Machine-learning estimates, not calculations

Compound, Theory, Work of separation W_sep [J/m²]
BeTe(111)A/Be2C(111), surrogate r2SCAN+rVV10, 0.54